Estimated by a model fitted to DFT

| Compound | Space group | Case | Functional | Migration barrier [eV] |
|---|---|---|---|---|
| β-silicon nitride | P6$_3$/m | Te–vacancy pair moving on the N sublattice, 2+ charge state | surrogate DFT (r2SCAN) | 4.98 |
| BeO | P63mc | Ti migration by the interstitial mechanism, wurtzite, charge +4 | ML-estimated hybrid DFT (HSE06) | 2.5 |
| diamond-cubic carbon | Fd$\bar{3}$m | Br–vacancy pair moving on the C sublattice, 1+ charge state | surrogate hybrid DFT (HSE06) | 9.48 |
| bixbyite yttrium oxide | Ia$\bar{3}$ | interstitial Co diffusion, 3+ charge state | surrogate DFT (r2SCAN) | 1.55 |
| 4H-silicon carbide | P6$_3$mc | Bi–vacancy pair moving on the Si sublattice, neutral charge state | estimated DFT (r2SCAN) | 5.09 |
| θ-alumina | C2/m | Cd–vacancy pair moving on the Al sublattice, 4- charge state | ML-estimated hybrid DFT (HSE06) | 2.42 |
| GaP | F-43m | Sn migration by the interstitial mechanism, zinc-blende, charge +1 | surrogate hybrid DFT (HSE06) | 1.1 |
| rhombohedral yttrium oxyfluoride | R$\bar{3}$m | interstitial Ti diffusion, 2+ charge state | estimated hybrid DFT (HSE06) | 1.81 |
| zinc-blende ZnTe | F$\bar{4}$3m | interstitial Cu diffusion, neutral charge state | ML-estimated hybrid DFT (HSE06) | 0.32 |
| α-quartz germanium dioxide | P3$_1$21 | interstitial Ag diffusion, 2+ charge state | ML-DFT (r2SCAN) | 0.23 |
| rock-salt magnesium oxide | Fm$\bar{3}$m | interstitial Pt diffusion, 2+ charge state | estimated hybrid DFT (HSE06) | 1.26 |
| wurtzite zinc oxide | P6$_3$mc | interstitial Mo diffusion, 3+ charge state | surrogate DFT (r2SCAN) | 1.22 |
| zinc-blende ZnSe | F$\bar{4}$3m | interstitial Bi diffusion, 1+ charge state | ML-hybrid DFT (HSE06) | 0.87 |
| SnO | P4/nmm | Pd migration by the interstitial mechanism, tetragonal, charge +2 | estimated hybrid DFT (HSE06) | 0.86 |
| GaN | P63mc | Zr migration by the vacancy mechanism, wurtzite, on Ga's site, paired with a vacancy of Ga, charge -2 | ML-hybrid DFT (HSE06) | 2.41 |